# ML estimates for possibly hypothetical materials (not calculations)

Calculations on Tl2Cd3Te4 [P-3m1] (at 300 K) with ML-r²SCAN yield a thermal diffusivity α (lattice only) of 0.389 mm²/s.
Calculations on DyBi2S4Br [P4/mmm] (at 300 K) with ML-r²SCAN yield a thermal diffusivity α (lattice only) of 1.83 mm²/s.
With ML-r2SCAN+rVV10, we obtain for inverse perovskite Ba3GeO [Pnma] (at 300 K) a thermal diffusivity α (lattice only) of 0.74 mm²/s.
Calculations on Sr4Mn4Nb2InO16 [Cc] (at 300 K) with ML-r2SCAN+U yield a thermal diffusivity α (lattice only) of 0.88 mm²/s.
With ML-r²SCAN, we obtain for MgZn3O4 [Cmmm] (at 300 K) a thermal diffusivity α (lattice only) of 3.01 mm²/s.
With ML-r²SCAN, we obtain for NbAsO5 (niobium oxide arsenate) [P-1] (at 300 K) a thermal diffusivity α (lattice only) of 5.0 mm²/s.
Calculations on TaCuSi [F-43m] (at 300 K) with ML-r²SCAN yield a thermal diffusivity α (lattice only) of 9.9 mm²/s.
Calculations on GeMoO4 [I4_1md] (at 300 K) with ML-r²SCAN yield a thermal diffusivity α (lattice only) of 8.5 mm²/s.
With ML-r²SCAN, we obtain for As3Ir3Se7S2 [P2_13] (at 300 K) a thermal diffusivity α (lattice only) of 2.23 mm²/s.
Calculations on Bi3Gd5O12 [I212121] (at 300 K) with ML-r²SCAN yield a thermal diffusivity α (lattice only) of 0.85 mm²/s.
Calculations on Cs4K2SrIn2Si2O11 [P4_2/mnm] (at 300 K) with ML-r²SCAN yield a thermal diffusivity α (lattice only) of 0.48 mm²/s.
With ML-r2SCAN+rVV10, we obtain for PtSeS [P3m1] (at 300 K) a thermal diffusivity α (lattice only) of 28.8 mm²/s.
With ML-r2SCAN+rVV10, we obtain for Ba2Ag2AsP [P-6m2] (at 300 K) a thermal diffusivity α (lattice only) of 2.06 mm²/s.
With ML-r²SCAN, we obtain for Cs2Bi4O11 [C2/m] (at 300 K) a thermal diffusivity α (lattice only) of 0.73 mm²/s.
With ML-r²SCAN, we obtain for Eu3O4Cl [Cmcm] (at 300 K) a thermal diffusivity α (lattice only) of 2.22 mm²/s.
With ML-r2SCAN+rVV10, we obtain for CdTeAsP [Cc] (at 300 K) a thermal diffusivity α (lattice only) of 1.61 mm²/s.
With ML-r²SCAN, we obtain for Ca2SiO4 [Fddd] (at 300 K) a thermal diffusivity α (lattice only) of 3.16 mm²/s.
Calculations on ZrSn2O6 [Cmmm] (at 300 K) with ML-r²SCAN yield a thermal diffusivity α (lattice only) of 10.9 mm²/s.
With ML-r²SCAN, we obtain for KSrFe3O6 [C222_1] (at 300 K) a thermal diffusivity α (lattice only) of 0.63 mm²/s.
With ML-r²SCAN, we obtain for α-strontium pyrophosphate (at 300 K) a thermal diffusivity α (lattice only) of 0.81 mm²/s.
Calculations on YF3 (yttrium fluoride) [P-3c1] (at 300 K) with ML-r²SCAN yield a thermal diffusivity α (lattice only) of 0.66 mm²/s.
Calculations on K2PtRh2O6 [C2/m] (at 300 K) with ML-r²SCAN yield a thermal diffusivity α (lattice only) of 6.4 mm²/s.
Calculations on LaF3 [P-3c1] (at 300 K) with ML-r²SCAN yield a thermal diffusivity α (lattice only) of 0.63 mm²/s.
With ML-r2SCAN+U, we obtain for Mg2SnO4 (magnesium orthostannate) [R-3m] (at 300 K) a thermal diffusivity α (lattice only) of 7.8 mm²/s.
Calculations on La2NbO4 [P4/n] (at 300 K) with ML-r²SCAN yield a thermal diffusivity α (lattice only) of 3.20 mm²/s.
With ML-r2SCAN+rVV10, we obtain for SrCdFe2HgTe5 [R3m] (at 300 K) a thermal diffusivity α (lattice only) of 0.45 mm²/s.
Calculations on Ca23ZnHf4O32 [Amm2] (at 300 K) with ML-r²SCAN yield a thermal diffusivity α (lattice only) of 2.22 mm²/s.
With ML-r2SCAN+rVV10, we obtain for AgGaGeSe4 [I-4] (at 300 K) a thermal diffusivity α (lattice only) of 1.43 mm²/s.
Calculations on Y2DySbO7 [Imma] (at 300 K) with ML-r²SCAN yield a thermal diffusivity α (lattice only) of 0.92 mm²/s.
With ML-r2SCAN+rVV10, we obtain for Tl2AgTaS4 [P21/c] (at 300 K) a thermal diffusivity α (lattice only) of 0.280 mm²/s.
Calculations on Li3P11 [Cm] (at 300 K) with ML-r²SCAN yield a thermal diffusivity α (lattice only) of 0.71 mm²/s.
Calculations on KAu(BrO3)4 [P1] (at 300 K) with ML-r²SCAN yield a thermal diffusivity α (lattice only) of 0.41 mm²/s.